# A fitted model's guesses for real and hypothetical materials (not calculations)

ML-r2SCAN with hybrid band edges predicts that a GaN channel with an a-Ti₀.₈B₀.₂O₁.₉ dielectric (remark: a learned potential made the glass; this method failed a lab check) has an electron tunneling barrier of 0.82 eV.